Estimates, from a fitted model

ML-estimated lattice parameter c [Å]:
I4/mmm O2H4Pt | 6.4
NaPrMo₄O₁₀ (P4₂/nbc, #133) | 11.1
P63/mmc LaZnTl | 8.8
Ti₆Sn₂Rh (P6̄2m, #189) | 3.47
MgBa₂AlAsO₃ (P4/nmm, #129) | 12.3
Gd₄Ge₂Se₃O₇ (I4₁/amd, #141) | 9.3
YBrO (P4/nmm, #129) | 8.0
Mn₃AlRh₅ (R3̄, #148) | 8.1